1. NaInSiAgF₉ (I4̄): ML-DFT-HSE06 predicted band gap 4.38 eV
2. La₄CuNiO₈ (C2/m): ML-DFT-HSE06 predicted band gap 2.91 eV
3. Zn₂As₃Sb (C2): ML-DFT-HSE06 predicted band gap 0.94 eV
4. Zr₂CoP₂ (P6₃/mmc): ML-DFT-HSE06 predicted band gap 0.00 eV
5. BeOF₃ (P4₁): ML-DFT-HSE06 predicted band gap 4.12 eV
6. lithium superoxide (Pnnm): ML-DFT-HSE06 predicted band gap 2.07 eV
7. Sc₄As₃PS₁₆ (P2₁/c): ML-DFT-HSE06 predicted band gap 2.59 eV
8. SrVSe₂O₇ (P2₁/c): ML-DFT-HSE06 predicted band gap 3.88 eV